Surrogate-model predictions

theta-Al2O3, complex of Se substituting for O and Te in place of one O atom | estimated HSE06 | pair binding energy at total charge +2: 1.22 eV